Rough figures, taken from calculations and perturbed at random

compound & space group & system & theory & remark & result \\
\hline
m-HfO2 & - & H_{i}-W_{Hf} & approximate HSE & - & association energy (W_{Hf}⁰ + H_{i}⁻¹ ⇌ (W_{Hf}-H_{i})⁻¹, positive if bound) 0.05 eV \\
β-Ga2O3 & C2/m & H_{i}-Ca_{Ga} & approximate HSE & - & association energy (Ca_{Ga}⁰ + H_{i}⁺¹ ⇌ (Ca_{Ga}-H_{i})⁺¹, positive if bound) 0.35 eV \\
wurtzite AlN & - & V_{N}-B_{Al} & approximate HSE & B_Al–v_N can rearrange into a lower defect & association energy (B_{Al}⁰ + V_{N}⁰ ⇌ (B_{Al}-V_{N})⁰, positive if bound) 0.88 eV \\
4H-CSi & - & V_{Si}-S_{C} & approximate HSE & S_C–v_Si can rearrange into a lower defect; v_Si can rearrange into a lower defect & association energy (Fermi energy at the valence band edge, positive if bound) 1.93 eV \\